## FeGa₃O₆ [Ia3̄]
ML-PBEsol+U results
remark: without LO-TO splitting
highest phonon wavenumber at q = 0 (without LO–TO splitting): 690 cm^-1

## Sc₂Si₂O₇ [P2₁/m], Si_Sc + Sc_Si antisite pair, charge: 0
ML-r²SCAN results
ΔE for site exchange of a nearby atom pair: 3.90 eV